| compound | space group | case | functional | surface energy [J/m²] |
|---|---|---|---|---|
| Ga2IrO6 | P42/mnm | (301) surface | ML-r²SCAN | 1.26 |